Machine-learning estimates for materials that may not exist (not simulated directly)

## LiPb3SiSe4I3 (P6_3, #173), antimony replacing selenium
an ML model of the study of a defect (r²SCAN, against HSE06's band edges, with one trapped carrier's self-interaction removed) results
remark: further charges may be stable
defect's formation energy in mid-gap, under the growth that favours it: 1.17 eV

## CaB2C2 (I4/mcm), interstitial B, in the growth that favours it most
ML-r²SCAN with HSE06 band edges results
remark: further charges may be stable
formation energy with Fermi level in mid gap: 2.75 eV